# Neural-network predictions for known or invented materials (not first-principles results)

ML-DFT-HSE06 run on K2V4O11 (R-3c), (01-12) surface, from the bulk band edges finished: electron affinity = 4.86 eV
ML-DFT-HSE06 run on TlPS2 (C2/c), (100) surface, from the bulk band edges finished: electron affinity = 3.13 eV
ML-DFT-HSE06 run on CsRbBeI4 (Cmc21), (023) surface plane, from the bulk band edges finished: electron affinity = 1.41 eV
ML-DFT-r2SCAN run on yttrium niobate (C2/c), (010) surface plane, from the bulk band edges finished: electron affinity = 3.57 eV
ML-DFT-r2SCAN run on AgSnO(SbO4) (C2/c), (130) surface plane, from the bulk band edges finished: electron affinity = 5.74 eV
ML-DFT-r2SCAN run on SrSi2B2O8 (P4/mmm), (113) surface plane, from the bulk band edges finished: electron affinity = 1.22 eV
ML-DFT-r2SCAN run on RhSc3(BO3)4 (R32), (10-11) surface, from the bulk band edges finished: electron affinity = 4.23 eV
ML-DFT-HSE06 run on GaSbSe3 (Pnma), (011) surface plane, from the bulk band edges finished: electron affinity = 4.09 eV